Rough figures, taken from calculations and perturbed at random.

The approximate HSE functional places the bulk-to-interface segregation energy ΔE_seg (Al0.5Ga0.5As bulk reference) for zinc substituted for aluminum or gallium at the interface between Al0.5Ga0.5As and the GaAs(001) substrate (incorporated dose: 1.56x10^14 at/cm2) at about -0.17 eV.
In this work, the interfacial segregation energy (Ge bulk reference) for substitutional Pb on the Ge site at the GaAs/Ge(001) interface (incorporated dose: 0.78x10^14 at/cm2) at the approximate r²SCAN level is about -0.3 eV.
With the approximate r²SCAN functional, the bulk-to-interface segregation energy ΔE_seg (GaAs bulk reference) for indium substituted for aluminum or gallium at the interface between AlAs and the GaAs(001) substrate (incorporated dose: 1.56x10^14 at/cm2) works out to 0.0 eV.
Approximate r²SCAN | manganese substituted for gallium or indium at the interface between In0.5Ga0.5P and the GaAs(001) substrate (incorporated dose: 1.56x10^14 at/cm2) | bulk-to-interface segregation energy ΔE_seg (GaAs bulk reference) | about -0.16 eV
For the bulk-to-interface segregation energy ΔE_seg (AlN bulk reference) of an interstitial copper atom at the interface of AlN grown on (0001)-oriented GaN (incorporated dose: 2.85x10^14 at/cm2), approximate HSE yields about -0.53 eV.
Applied to Pb in place of Ge or Si at the interface of Ge on Si0.25Ge0.75(001) (1.59×10¹⁴ per cm²) (remark: the alloy is an ordered stand-in), approximate r²SCAN gives the bulk-to-interface segregation energy ΔE_seg (Si0.25Ge0.75 bulk reference) as -0.1 eV.
We report the approximate r²SCAN bulk-to-interface segregation energy ΔE_seg (GaAs bulk reference) for magnesium substituted for aluminum or gallium at the interface between Al0.25Ga0.75As and the GaAs(001) substrate (incorporated dose: 1.56x10^14 at/cm2) as -0.01 eV.
The predicted interfacial segregation energy (Si bulk reference) for Si0.5Ge0.5 on (001) Si with Pb substitution for either Ge or Si at the interface (incorporated dose: 1.69x10^14 at/cm2) (remark: the alloy is an ordered stand-in), using approximate r²SCAN, is about -0.1 eV.
Next is S_As at the In0.5Al0.5As/In0.5Ga0.5As(001) interface (incorporated dose: 0.72x10^14 at/cm2), where approximate r²SCAN puts the bulk-to-interface segregation energy ΔE_seg (In0.5Al0.5As bulk reference) at about -0.02 eV.
The table lists the approximate r²SCAN interfacial segregation energy (Ge bulk reference) for F in an interfacial interstitial site of the Ge-on-Si(111) heterostructure (incorporated dose: 1.95x10^14 at/cm2) (remark: another sort of site lies lower) as about -0.05 eV.
In approximate HSE, the interfacial segregation energy (Si bulk reference) associated with Mg replacing Ge or Si at the interface between Ge and the Si(110) substrate (incorporated dose: 1.59x10^14 at/cm2) is -1.0 eV.
Checked the approximate r²SCAN interfacial segregation energy (Si bulk reference) for S in place of Ge or Si at the interface of Si0.75Ge0.25 on Si(110) (1.19×10¹⁴ per cm²) (remark: the alloy is an ordered stand-in) and got -0.1 eV.
[approximate r²SCAN] The interfacial segregation energy (Si bulk reference) for C in place of Ge or Si at the interface of Ge on Si(111) (1.95×10¹⁴ per cm²) is 0.0 eV.
When the Si/Si0.75Ge0.25(001) heterojunction with Cl incorporated interstitially at the interface (incorporated dose: 0.83x10^14 at/cm2) (remark: the alloy is an ordered stand-in) is treated with approximate r²SCAN, the bulk-to-interface segregation energy ΔE_seg (Si0.75Ge0.25 bulk reference) is 0.0 eV.
Note on Se in place of Ge or Si at the interface of Si0.5Ge0.5 on Si(111) (0.65×10¹⁴ per cm²) (remark: the alloy is an ordered stand-in): interfacial segregation energy (Si bulk reference) with approximate r²SCAN is about 0.0 eV.
The approximate HSE data give the bulk-to-interface segregation energy ΔE_seg (AlN bulk reference) for C in place of N at the interface of AlN on GaN(0001) (2.85×10¹⁴ per cm²) as about -0.92 eV.
Property: interfacial segregation energy (Si bulk reference); system: the bromine interstitial defect at the interface formed by Si0.75Ge0.25 on the (110) face of silicon (incorporated dose: 1.19x10^14 at/cm2) (remark: another sort of site lies lower; the alloy is an ordered stand-in); approximate r²SCAN value: -0.11 eV.
The predicted bulk-to-interface segregation energy ΔE_seg (In0.5Al0.5P bulk reference) for an interfacial Cd impurity occupying the Al, Ga or In site in the In0.5Al0.5P-on-In0.5Ga0.5P(001) heterostructure (incorporated dose: 1.55x10^14 at/cm2), using approximate r²SCAN, is about -0.08 eV.
